formula	symmetry	case	functional	remark	result
amorphous Si59Sr41 oxide	-	-	ML-HSE06	a learned potential made the glass	predicted gap with tail states 5.36 eV
Ba₂InAlO₅(130) slab	#74	from the bulk band edges	ML-r2SCAN	-	ionization potential 4.54 eV
Al₃Sc (111) deposited on V-terminated V₃Si (111)	-	-	ML-r2SCAN+rVV10	this method failed a lab check	work of separation 3.17 J/m²
La2AgCuO2Te2	P-4m2	-	ML-r2SCAN	-	predicted band gap 1.90 eV